{"compound": "monolayer PbI2 on Sb(01-12)", "method": "ML-r2SCAN+rVV10", "unrelaxed W_sep [J/m2]": 0.23}